Read every value below as a machine-learned estimate of what the stated method would give, not as a calculation or measurement. Some random noise has been added.

[ML-r²SCAN] The segregation energy (best interface site versus semiconductor bulk, negative values favour pile-up) for a single W interstitial at the Si(100) face beneath a layer of W (remark: an idealized interface) is -2.66 eV.
When Sb(0001) bonded to B-ended ScB2(11-21) with 9.5 atoms/nm² of Ti in between (remark: not checked against measurements) is treated with ML-r²SCAN, the film-substrate work of separation (including relaxation, with the impurity remaining on the surface where it is more stable) is about 2.5 J/m².
The trap binding energy (last interstitial only, all species neutral, positive if trapped) that ML-HSE06 assigns to a vacancy decorated with four As on adjacent substitutional sites in germanium with an extra Pt atom between lattice sites attached is 2.32 eV.
We consider interstitial Al next to interstitial Na in wurtzite AlN (P63mc), for which the ML-HSE06 binding energy (positive if they attract) (between neutral defects) is 1.5 eV.
With the ML-HSE06 functional, the interstitial trapping energy for the defect in diamond-cubic germanium made by adding the Fe interstitial to a vacancy with three Al on neighbouring lattice sites (remark: all defects neutral) works out to 2.5 eV.
Within ML-r²SCAN, the best-site segregation energy for the a-Al0.6Ti0.4O1.7/Si(100) heterointerface hosting the Al_i defect (remark: an idealized interface; a learned potential made the glass) comes to about -2.69 eV.
For the Ag(111)/RuO2(110) stack with S at 11.9 atoms per nm² between the layers (remark: this method has passed no lab check, and failed one on pairs that react), the ML-r²SCAN+rVV10 work of adhesion (energy per area to part the interface into relaxed surfaces, leaving the impurity where the energy is lower) is 1.1 J/m².
Checked the ML-HSE06 association energy for neutral pair from neutral constituents (positive means attraction) for Ge on Al's site next to interstitial Al in rhombohedral LaAlO3 (R-3c) and got -0.19 eV.
Method: ML-HSE06; property: trap binding energy (last interstitial only, all species neutral, positive if trapped); structure: one N atom in an interstitial position trapped by a vacancy whose nearest neighbours include three As in diamond cubic elemental silicon; value: about 1.39 eV.
As for a complex of B on the Ge site and vanadium on the Si site in zinc blende SiGe (F-43m, an ordered alloy), the pairing energy (> 0 is attractive) for neutral pair from neutral constituents with ML-HSE06 comes out at 0.9 eV.
The ML-r²SCAN number for the interfacial dopant segregation energy of Nb on Ge(111) with a single Bi atom replacing Ge at the interface (remark: an idealized interface) is -1.63 eV.
We report the ML-HSE06 binding energy (positive if they attract) (between neutral defects) for the Na(i)-Re(Si) associate in silicon (Si) as 1.9 eV.
Checked the ML-r²SCAN segregation energy per dopant atom for the Pt_i defect at the buried interface of Sr5Ge3 (relaxed from COD 8101451)-covered SiGe(100) (remark: an idealized interface) and got -2.20 eV.
Note that the ML-r²SCAN segregation energy per atom (most stable interface position minus a position inside the semiconductor) for interstitial W at the interface that Si(111) forms with PdH (relaxed from COD 1539199) (remark: an idealized interface) is -2.1 eV.
Within ML-r²SCAN, the solute segregation energy (energy with the dopant at its preferred interface site less that with it in the semiconductor) for the Ru_i defect at the junction of TiAl2 and Si(110) (remark: an idealized interface) comes to -2.0 eV.
Going by ML-r²SCAN, the interface segregation energy (referenced to the dopant inside the semiconductor, negative if the best interface site attracts it) for Se occupying one Si site at the plane of contact between IrGa (relaxed from COD 1523837) and Si(111) (remark: an idealized interface) should be about -1.7 eV.
For a vacancy decorated with two P on adjacent substitutional sites in diamond-cubic Ge (Fd-3m) with one Co atom in an interstitial position attached, the sequential binding energy (energy with which the preformed neutral cluster holds one further neutral interstitial) expected from ML-HSE06 is about 3.91 eV.
For the BV complex in Ge after capturing one Ti atom in an interstitial position (remark: all defects neutral), the incremental interstitial binding energy expected from ML-HSE06 is about 4.3 eV.
